Machine-learning estimates, not calculations

monoclinic HfO2, W_Hf substitutional defect paired with one Ta atom in place of a host Hf atom at nearest-neighbour distance; ML-HSE06; defect-pair binding energy for Ta_Hf(+1) + W_Hf(0) → Ta_Hf–W_Hf(+1) 0.06 eV
beta-Si3N4, nearest-neighbor pair of an extra, interstitial Na atom and a Hf_Si substitution; surrogate HSE06; binding energy with the Fermi level at the valence band's top 0.25 eV